Source of all values: a machine-learned model estimating the named method's output, not calculations or measurements. Some random noise has been added.

Based on ML-predicted DFT-HSE06, the incremental binding energy (separate cluster and interstitial minus the combined complex, all neutral) for the complex formed when B at an interstitial site joins the dopant-decorated vacancy Be3V in Ge is estimated at about 2.95 eV.
The ML-predicted DFT-HSE06 data give the binding energy E_b (isolated defects minus complex) for neutral pair from neutral constituents for the Te-Ta pair (Te_{Ge}–Ta_{Ge}) in Ge as about 1.27 eV.
Question: For the Se-on-Ge substitution at the interface between Ga and Ge(100) (remark: an idealized interface), what is the segregation energy per atom (most stable interface position minus a position inside the semiconductor) in ML-predicted DFT-r2SCAN? Answer: -2.1 eV.
Property: relaxed adhesion energy (work per area to split the interface, minimized over which surface keeps the impurity); system: the interface between Ag(111) and N-terminated Ta2N(-12-11) containing O at 5.9 atoms per nm² (remark: not checked against measurements); ML-predicted DFT-r2SCAN value: 0.8 J m⁻².
With the ML-predicted DFT-HSE06 functional, the binding energy (positive if they attract) (between neutral defects) for H on Ge's site next to interstitial Fe in zinc-blende SiGe (F-43m, an ordered alloy) works out to 3.66 eV.
For the segregation energy of Se substituting for Si at the Si(111) face beneath a layer of ScNiSi (remark: an idealized interface), ML-predicted DFT-r2SCAN yields about -2.4 eV.
We report the ML-predicted DFT-HSE06 pairing energy (neutral pair from neutral constituents, energy cost of separating the pair) for the Nb-Hf pair (NbSc–HfSc) in cubic Sc₂O₃ (Ia3̄, #206) as about 0.08 eV.
Here the segregation energy (dopant energy at the best interface site minus that inside the semiconductor) for one Au atom in an interstitial position at the interface of Mo2C on SiGe(100) (remark: an idealized interface) is given by ML-predicted DFT-r2SCAN as -2.8 eV.
Based on ML-predicted DFT-HSE06, the binding energy E_b (neutral pair from neutral constituents, isolated defects minus complex) for S_O–N_i in hexagonal lanthanum sesquioxide (P-3m1, no. 164) is estimated at 0.12 eV.
